Estimates, from a fitted model

ML-estimated band gap [eV]:
Zn2SmInTe5 | 1.11
Ba2CeO6Pb | 2.87
Gd6RuO12 | 1.93
Sr3Sb2 | 1.20
Ag1.2Cu0.8ZnGeS4 | 2.25
Sr2Ni0.5Zn0.5TeO6 | 3.81
SiC0.98O0.02 | 2.85
Bi2O2Se0.7Te0.3 | 0.83
La3GeAgS7 (space group P6_3) | 2.62
Cr2CO4 | 2.82
Rb0.8Cs0.2LuSe2 | 3.14
Bi1.6Sb0.4Te2S (space group R-3m) | 0.27
TiTaS0.32O3.68 (space group P42/mnm) | 0.67
Mg0.95Cu0.0005O1.0495 | 7.31
KTbTe2 | 2.23
Tl3InS4 | 1.45